Estimates from a network trained on simulations for possibly hypothetical materials (not simulated directly)

We ran ML-r²SCAN with HSE06's shift on a-Si0.58B0.33P0.09O1.88 (remark: a learned potential made the glass; this method failed a lab check) and found that its predicted optical band gap (Tauc) is 8.08 eV. When a-Hf0.66Ta0.26Ga0.08O2.09 is calculated with ML-r²SCAN with HSE06's shift (remark: a learned potential made the glass; this method failed a lab check), the predicted optical band gap (Tauc) is 4.96 eV.